Surrogate-model predictions

periclase (MgO), germanium on the magnesium site next to a copper atom at an interstitial site by ML-estimated HSE06 -> pair binding energy (Ge_Mg(0) + Cu_i(+1) → Ge_Mg–Cu_i(+1)) 0.69 eV
zinc-blende BAs, Be on B's site next to interstitial N by estimated HSE06 -> reaction energy gain for Be_B(-1) + N_i(0) → Be_B–N_i(-1) 0.4 eV
ZB InP, nearest-neighbour configuration of Ag at a site normally held by In and C on the P sublattice by ML-estimated HSE06 -> energy released by the reaction Ag_In(-1) + C_P(-1) → Ag_In–C_P(-2) -0.22 eV
wurtzite GaN, Te on N's site next to interstitial Co by estimated HSE06 -> fixed-charge binding energy for Te_N(+1) + Co_i(+1) + 2 e⁻ → Te_N–Co_i(0) -0.24 eV
m-HfO2, Cu_i-F_i complex by estimated HSE06 -> binding energy (positive if they attract) (Fermi level at mid-gap) 0.64 eV
4H-SiC, 1NN complex of the O_i defect with an extra Be atom between lattice sites by ML-HSE06 -> complex binding energy for total charge +2 1.47 eV
rutile SnO2 (P42/mnm), Na on Sn's site next to Sb on Sn's site by surrogate HSE06 -> defect-pair binding energy for Na_Sn(0) + Sb_Sn(+1) → Na_Sn–Sb_Sn(+1) 0.48 eV
beta-Si3N4 (P63/m), S on N's site next to interstitial vanadium (V, which isn't a vacancy) by ML-HSE -> binding energy (positive means attraction) for S<sub>N</sub>[-] + vanadium<sub>i</sub>[-] → (S<sub>N</sub>–vanadium<sub>i</sub>)[2-] 1.31 eV